Values estimated by a neural network for possibly hypothetical materials

Crystal, Theory, Remark, Electron barrier [eV]
Zn0.7Sc0.3O1.15/4H-SiC, ML-r2SCAN with hybrid band edges, a learned potential made the glass; this method failed a lab check, -1.1
B0.6Ti0.4O1.7/4H-SiC, ML-r2SCAN with hybrid band edges, a learned potential made the glass; this method failed a lab check, 0.5
GaYO3/4H-SiC, ML-r2SCAN with hybrid band edges, a learned potential made the glass; this method failed a lab check, -0.2
amorphous Al0.7Sc0.3O1.5 on 4H-SiC, ML-r2SCAN with hybrid band edges, a learned potential made the glass; this method failed a lab check, 1.1
Hf0.6Dy0.4O1.8/SiGe3, ML-r2SCAN with hybrid band edges, a learned potential made the glass; this method failed a lab check; 4f levels left out, 2.4
Be0.5Hf0.5O0.91N0.39/monolayer WSe2, ML-r2SCAN with hybrid band edges, a learned potential made the glass; this method failed a lab check, 1.7
Dy0.8Y0.2O1.5/GaN, ML-r2SCAN with hybrid band edges, a learned potential made the glass; this method failed a lab check; 4f levels left out, 1.3
amorphous Si0.7Sc0.3O1.35N0.34 on GaN, ML-r2SCAN with hybrid band edges, a learned potential made the glass; this method failed a lab check, 2.9